Y2Fe9Co2Ge6 [#44] by ML-r2SCAN meta-GGA → interband contribution to ε_2 at 5 eV 8.6
Ca2PtGa3 [#25] by ML-r2SCAN meta-GGA → interband contribution to ε_2 at 5 eV 5.95
Mg2Zn2BP2Rh [#146] by ML-r2SCAN meta-GGA → interband contribution to ε_2 at 5 eV 10.5
Sr2Pd3SnGe4 [#115] by ML-r2SCAN meta-GGA → interband contribution to ε_2 at 5 eV 6.99
La6IrSn2 [#38] by ML-r2SCAN meta-GGA → interband contribution to ε_2 at 5 eV 7.75
Ba2CuAu3Sb4 [#115] by ML-r2SCAN+rVV10 → interband contribution to ε_2 at 5 eV 6.99
ZnAl [#62] by ML-r2SCAN meta-GGA → interband contribution to ε_2 at 5 eV 1.49
SrNb2Pd3 [#191] by ML-r2SCAN meta-GGA → interband contribution to ε_2 at 5 eV 7.53
Zn5Cu3Mo [#189] by ML-r2SCAN meta-GGA → interband contribution to ε_2 at 5 eV 7.14
Zn3Au7 [#12] by ML-r2SCAN meta-GGA → interband contribution to ε_2 at 5 eV 4.53
HfCoSc [#189] by ML-r2SCAN meta-GGA → interband contribution to ε_2 at 5 eV 7.99
TaNi5 [#12] by ML-r2SCAN+rVV10 → interband contribution to ε_2 at 5 eV 9.1
Sc2CoFeC [P4/mmm] by ML-r2SCAN meta-GGA → interband contribution to ε_2 at 5 eV 7.18
Al3In4Ga3W2 [P-3m1] by ML-r2SCAN meta-GGA → interband contribution to ε_2 at 5 eV 8.5
BaPd3Au2 [#157] by ML-r2SCAN meta-GGA → interband contribution to ε_2 at 5 eV 4.95
Sc2Zr3Si4 [#14] by ML-r2SCAN meta-GGA → interband contribution to ε_2 at 5 eV 10.6
Ni2Ir3Ge [#166] by ML-r2SCAN meta-GGA → interband contribution to ε_2 at 5 eV 7.65
HfSc2Al6Pd9 [#1] by ML-r2SCAN meta-GGA → interband contribution to ε_2 at 5 eV 8.6
La2Ir3PdGe4 [#99] by ML-r2SCAN meta-GGA → interband contribution to ε_2 at 5 eV 8.6
EuIn2 [P63/mmc] by ML-r2SCAN meta-GGA → interband contribution to ε_2 at 5 eV 4.89
NbPdIn5 [#123] by ML-r2SCAN meta-GGA → interband contribution to ε_2 at 5 eV 8.42
NbZrMoAu [#99] by ML-r2SCAN meta-GGA → interband contribution to ε_2 at 5 eV 12.1
Sr14Sc48ZnGa7As8Se2 [#129] by ML-r2SCAN meta-GGA → interband contribution to ε_2 at 5 eV 5.74
VNi2Rh8 [#12] by ML-r2SCAN meta-GGA → interband contribution to ε_2 at 5 eV 5.06
La8Mn3Se4S [#166] by ML-r2SCAN meta-GGA → interband contribution to ε_2 at 5 eV 6.60
Sc3TiCu8P2 [#87] by ML-r2SCAN meta-GGA → interband contribution to ε_2 at 5 eV 8.23
La15Sn2CN10 [#119] by ML-r2SCAN meta-GGA → interband contribution to ε_2 at 5 eV 6.78
AuSb2Se [#12] by ML-r2SCAN meta-GGA → interband contribution to ε_2 at 5 eV 2.68
Eu2Ni2P [#15] by ML-r2SCAN meta-GGA → interband contribution to ε_2 at 5 eV 6.09
MgV4Os5 [#123] by ML-r2SCAN meta-GGA → interband contribution to ε_2 at 5 eV 12.6
Hf2Pt9Ag [#123] by ML-r2SCAN meta-GGA → interband contribution to ε_2 at 5 eV 8.7
LaB2C [#55] by ML-r2SCAN meta-GGA → interband contribution to ε_2 at 5 eV 6.94